A fitted model's guesses

crystal; space group; case; theory; remark; result
LaFeSiH; P4/nmm; neutral La vacancy, La-rich; ML-DFT (r2SCAN); -; formation energy E_f 4.57 eV
amorphous Sb91Ta9 oxide; -; -; ML-DFT (r2SCAN); a learned potential made the glass; estimated bandgap with tail states 2.46 eV
amorphous As30S25Se45; -; -; ML-r2SCAN with HSE06's shift; "a learned potential made the glass; this method failed a lab check"; estimated Tauc band gap 1.74 eV
RbNa11TaP3S16; P-1, No. 2; -; ML-r2SCAN+rVV10; -; K0 24.7 GPa
Ag2BiO4; C2/c; (100) surface; ML-DFT (r2SCAN); -; surface energy σ 0.71 J m-2
Ga(010) on ZnO(11−20) (wurtzite structure); -; -; ML-r2SCAN+rVV10 with HSE06 band edges; -; Schottky barrier to the conduction band -0.11 eV
Ga2AsP (110)/WSi2 interface; -; -; ML-DFT (r2SCAN); -; energy per unit interface area 1.88 J m-2
ZrZn2; Fddd, No. 70; -; ML-DFT (r2SCAN); -; resistivity ρ at 300 K 41.9 μΩ-cm
trigonal BaMg2P2 (0001)/orthorhombic SrCaSi (100) heterojunction; -; -; ML-r2SCAN+rVV10 with HSE06 band edges; -; VBM of BaMg2P2 relative to SrCaSi -0.95 eV
Sr2TaN3; Pbam, No. 55; point defect V_N; ML-hybrid DFT (HSE06); further charges may be stable; E(0/1-) - E_VBM 3.07 eV
In2SiS5; Pc, No. 7; -; ML-hybrid DFT (HSE06); -; clamped-ion dielectric permittivity ε(∞) 5.11
Y8Ag; I4/mmm, No. 139; -; ML-DFT (r2SCAN); -; unscreened plasma frequency 2.00 eV